Machine-learning estimates for known or invented materials:

[ML-r²SCAN shifted to the HSE06 gap] Ca2AgSbO6 (space group I4/m): direct absorption onset at α = 10 μm⁻¹ = 2.45 eV
[ML-r²SCAN] Ti7MnAl24 (space group P4/mmm): atomization energy per atom = 4.25 eV atom⁻¹
[ML-r²SCAN with spin–orbit coupling] K2(SH)Cl (space group P2_1/m, No. 11): spin-splitting strength α in the conduction band = 0.0000 eV Å
[ML-r²SCAN] RaUO4 (space group Cm, No. 8), 300 K: τ_median of heat-conducting phonons = 6.6 ps